# Output of a DFT surrogate for known or invented materials

- K3TaS4 (Pnma), Nb on Ta's site: ML-DD-RSH-CAM (remark: further charges may be stable) charge-state transition level (+1/0) referenced to the VBM 0.84 eV
- Sc6MgRh5 (Immm): ML-r²SCAN E_form -0.87 eV/atom
- Ba2LaSmAl2O8 (#2): ML-r²SCAN m_e* 1.33 m_0
- ThTe4 (P4/nbm), Sb on Th's site: ML-HSE (remark: further charges may be stable) charge-state transition level (0/-1) referenced to the VBM 0.23 eV
- Pt8PSe7 (#160): ML-r²SCAN+rVV10 ħω_p 2.89 eV
- PrAsSe3 (#160): ML-r²SCAN+rVV10 hole mass 0.59 m_0
- amorphous Te0.49Ge0.31Ga0.2: ML-r²SCAN+D3 (remark: a learned potential made the glass) estimated bandgap energy with band tails omitted 1.14 eV
- Sr3HfO5 (#140): ML-r²SCAN, without spin-orbit coupling, over all directions m_e* 0.55 m_0
- Sr(111)/antifluorite-type Li2O(110): ML-r²SCAN+rVV10 with HSE06 band edges n-type SBH 2.30 eV
- amorphous Si75W13Ca12 oxide: ML-r²SCAN with HSE06's shift (remark: a learned potential made the glass; this method failed a lab check) estimated Tauc-plot optical bandgap 4.85 eV
- NiS(02-21) contact on Ba2SnO4(001): ML-r²SCAN+rVV10 with HSE06 band edges (remark: this method failed a lab check) n-type SBH 2.33 eV
- K0.5Na0.5NbO3/KTa0.5Nb0.5O3 heterostructure (substrate: SrTiO3(001)): an ML model of a dielectric-dependent hybrid+SOC (remark: this method failed a lab check) valence band offset (K0.5Na0.5NbO3 relative to KTa0.5Nb0.5O3) 0.11 eV